Surrogate-model predictions

formula & functional & remark & work of separation [J/m²] \\
\hline
Pm-3m Ti3InN(110) on P213 CoSi(100) & estimated r2SCAN+rVV10 & - & 4.1 \\
TiAl(101) on a MgSiN$_2$(100) substrate & estimated r2SCAN+rVV10 & this method failed its lab check & 2.6 \\
Ca(111) on NbN(001) (rock salt structure) & estimated r2SCAN+rVV10 & this method has passed no lab check, and failed one on pairs that react & 1.42 \\
I4/mmm WSi2(001) on Pm-3m YZn(100) & estimated r2SCAN+rVV10 & - & 3.84 \\
marcasite-type OsSb$_2$(110)/trigonal Si$_3$N$_4$(10-10) junction & estimated r2SCAN+rVV10 & - & 1.34 \\
cubic HfRu(100)/tetragonal YB$_4$(001) junction & estimated r2SCAN+rVV10 & - & 5.87 \\
orthorhombic KCuO$_2$(010)/tetragonal ZnCN$_2$(110) junction & estimated r2SCAN+rVV10 & - & 0.27 \\
cubic YPd$_3$(111)/paraelectric BaAl$_2$O$_4$(0001) junction & estimated r2SCAN+rVV10 & this method failed a lab check: work of separation & 1.74 \\
Fm-3m Pt(110) on Pm-3m ScPt(110) & estimated r2SCAN+rVV10 & - & 4.28 \\
orthorhombic IrSi(010)/monoclinic V$_2$O$_5$(001) junction & estimated r2SCAN+rVV10 & this method failed a lab check: work of separation & 1.66 \\
orthorhombic AuSn$_4$(010)/rock-salt GdSb(100) junction & estimated r2SCAN+rVV10 & - & 1.22 \\
hexagonal BaAgP(0001)/monoclinic BiO$_2$(111) junction & estimated r2SCAN+rVV10 & - & 1.71 \\
I4/mmm TiAl3(101) on Pnma Ni2Si(001) & estimated r2SCAN+rVV10 & - & 4.51 \\
rhombohedral Y$_6$WO$_{12}$(01-12)/monoclinic Ba$_3$P$_{14}$(010) junction & estimated r2SCAN+rVV10 & - & 1.12 \\
trigonal SiTe$_2$(0001)/orthorhombic BaAu$_2$P$_4$(011) junction & estimated r2SCAN+rVV10 & this method failed a lab check: work of separation & 0.67 \\
tetragonal MnPd(101)/hexagonal VB$_2$(10-12) junction & estimated r2SCAN+rVV10 & - & 3.61 \\